At the ML-r2SCAN+rVV10 level, CoAl(110) on a wolframite-type ZnWO4(010) substrate (remark: this method failed a lab check) shows a separation work of 1.0 J/m^2.
At the ML-r2SCAN+rVV10 level, Zn(0001) on a rock salt-type VN(110) substrate (remark: this method failed a lab check) shows a separation work of 2.0 J/m^2.
At the ML-r2SCAN+rVV10 level, Au(111) on an orthorhombic perovskite-type LaScO3(001) substrate (remark: this method failed a lab check) shows a separation work of 0.9 J/m^2.
According to ML-r2SCAN+rVV10, Au(001) on a rutile-type MgF2(110) substrate (remark: this method failed a lab check) has a separation work of 0.5 J/m^2.
At the ML-r2SCAN+rVV10 level, Cr(110) on an orthorhombic perovskite-type LaInO3(010) substrate (remark: this method failed a lab check) shows a separation work of 3.3 J/m^2.
According to ML-r2SCAN+rVV10, Ni(111) on a CrB-type VB(111) substrate (remark: this method failed a lab check) has a separation work of 4.9 J/m^2.
At the ML-r2SCAN+rVV10 level, Zn(0001) on a rock salt-type TaC(110) substrate (remark: this method failed a lab check) shows a separation work of 2.8 J/m^2.
At the ML-r2SCAN+rVV10 level, Cu(111) on Ru-ended RuSi(111) (caesium chloride structure) (remark: this method failed a lab check) shows a separation work of 3.1 J/m^2.
At the ML-r2SCAN+rVV10 level, TiAl(101) on a C-terminated tungsten carbide-type MoC(0001) substrate (remark: this method failed a lab check) shows a separation work of 6.3 J/m^2.
According to ML-r2SCAN+rVV10, Ti(0001) on YF3(010) (β-YF3 structure) (remark: this method failed a lab check) has a separation work of 1.0 J/m^2.
According to ML-r2SCAN+rVV10, Mg(0001) on a C40-type TaSi2(0001) substrate (remark: this method failed a lab check) has a separation work of 2.2 J/m^2.
According to ML-r2SCAN+rVV10, Os(0001) on a molybdenum disilicide-type MoSi2(001) substrate (remark: this method failed a lab check) has a separation work of 4.8 J/m^2.
According to ML-r2SCAN+rVV10, Os(0001) on a lithium niobate-type LiTaO3(11−20) substrate (remark: this method failed a lab check) has a separation work of 1.8 J/m^2.
According to ML-r2SCAN+rVV10, TiN(001) on a rhombohedral MoB2-type MoB2(10−14) substrate (remark: this method failed a lab check) has a separation work of 2.1 J/m^2.
At the ML-r2SCAN+rVV10 level, W(110) on Ti-ended PbTiO3(100) (tetragonal perovskite structure) (remark: this method failed a lab check) shows a separation work of 2.3 J/m^2.
According to ML-r2SCAN+rVV10, Al(111) on Na2O(111) (antifluorite structure) (remark: this method failed a lab check) has a separation work of 0.5 J/m^2.